Estimated by a model fitted to DFT

o-HfO2 (space group Pca2_1), Ta-on-Hf substitution next to an As-on-O substitution; estimated DFT-HSE06 (remark: shallow levels aren't counted); transition level above valence band (0/-1) 4.85 eV
3C-CSi (space group F-43m), vacancy-mediated Cd diffusion on the C sublattice, charge state -2; surrogate DFT-r2SCAN; migration barrier 5.15 eV